Surrogate-model predictions for possibly hypothetical materials

Calculations on SrYRhTiO6 (space group Pc) with ML-r2SCAN yield a ΔEf of -2.91 eV atom⁻¹.
Calculations on P-6m2 GaSe(0001) on I4/mcm SrS2(100) with ML-r²SCAN+rVV10 (remark: this method failed a lab check) yield an ideal work of separation of 0.30 J/m^2.
Calculations on As2Ta9S6 (space group No. 189) with ML-r2SCAN yield an ωp of 2.07 eV.
With ML-r2SCAN, we obtain for titanium dissolved at low concentration in Pd (space group No. 225) a solution energy E_sol (elemental solute reference) of -3.23 eV.
Calculations on the Li_Se–Se_Li double antisite in Li3BiH2Se2S2 (space group No. 6) (charge: 0) with ML-r²SCAN+rVV10 yield a formation energy of a close antisite pair of 2.20 eV.
Calculations on the point defect V_{O} in Ca2SnO4 (space group No. 65) (under the most favorable growth conditions for the defect) with ML-r²SCAN with HSE06 band edges (remark: further charges may be stable) yield a defect formation energy at mid-gap of 1.04 eV.
Calculations on Ca5SeO4 (space group No. 12) with ML-HSE06 yield an ε∞ of 3.79.
With ML-r²SCAN+rVV10, we obtain for the (11-26) facet of TlMgTe2 (space group No. 166) an E_vac − EF of 4.96 eV.
With ML-r²SCAN with HSE06 band edges, we obtain for the Pt3Zn/Si(111) metal-semiconductor junction, with As segregation (remark: this method failed a lab check) a φBn of 0.58 eV.
With an ML model of a learned potential, we obtain for amorphous La48Si27Sc25 oxide a density (d) of 4.87 g/cc.
With ML-r2SCAN, we obtain for the Sc5Si3/Si(110) metal-semiconductor junction, with Sr segregation a specific interfacial energy of 0.55 J/m^2.
With ML-r²SCAN+rVV10, we obtain for Pm-3m TbMg(100) on P6/mmm YCu5(0001) (remark: this method failed a lab check) an ideal work of separation of 2.82 J/m^2.